Estimated by a model fitted to DFT

Within estimated HSE06, an Al atom occupying a Hf site paired with Hf on the O site in polar orthorhombic HfO2 is found to have a complex binding energy for total charge +1 of 2.22 eV.